Properties predicted by machine learning for possibly hypothetical materials

formula	symmetry	system	functional	remark	result
Ge5B4O14	P6222	-	ML-HSE06	-	optical permittivity ε_opt 2.82
Pd₂AgAl	P4/mmm	-	ML-r2SCAN	-	bulk resistivity at room temperature 4.8 uOhm cm
amorphous In₂O₃-K₂O (32 mol% K₂O, balance In₂O₃)	-	-	ML-r²SCAN+rVV10	a learned potential made the glass	mass density 5.65 g/cc
InS(100)/ThO₂(110) heterostructure	-	-	ML-r²SCAN+rVV10 with HSE06 band edges	-	valence-band offset (InS minus ThO₂) -0.99 eV
Ag₈RhBi₂	C2/m	-	ML-r2SCAN	-	shear modulus μ 20.5 GPa
KTl(CO₃)₂	C2/c	-	ML-r2SCAN	-	E_f -1.44 eV per atom
β-Al₀.₇₅In₀.₅Ga₀.₇₅O₃/β-In₀.₂₅Ga₁.₇₅O₃ heterojunction, coherently strained to (2̄01)-oriented β-AlIn₀.₂₅Ga₀.₇₅O₃	-	-	an ML model of a dielectric-dependent hybrid+SOC	this method failed a lab check	conduction-band offset (β-In₀.₂₅Ga₁.₇₅O₃ minus β-Al₀.₇₅In₀.₅Ga₀.₇₅O₃) -0.23 eV
CuZn(110)/MgCO₃(101̄4) stack	-	-	ML-r²SCAN+rVV10 with HSE06 band edges	-	φ_Bn 2.85 eV
Bi6As9Ir10Pd15	C2/m	-	ML-r2SCAN	-	E_f -0.26 eV per atom
SrY2O4	Cmcm	Zr on Y's site	ML-HSE06	further charges may be stable	ε(+/0) − E_v 4.44 eV
MgHfS₃	C2/m	(101̄) surface	ML-r2SCAN	-	surface energy γ 0.46 J m-2
crystalline Ni3Lu on amorphous HfO2 with 7 O/nm² between them	-	-	ML-r2SCAN	a learned potential made the glass; this method failed a lab check	Φ_m,eff 4.45 eV
Y₁₂Mn₆BP₁₀	C2/m	(312̄) surface	ML-r²SCAN+D4	-	surface energy γ 1.23 J m-2
amorphous Si74Zr20B6 oxide	-	-	ML-r²SCAN with HSE06's shift	a learned potential made the glass; this method failed a lab check	predicted Tauc bandgap E_g 6.03 eV
Sc₆PS₅	C2/m	-	ML-PBEsol	-	shear modulus μ 63 GPa
TiNbAlO₆	P1̄	-	ML-HSE06	-	predicted electronic band gap 4.32 eV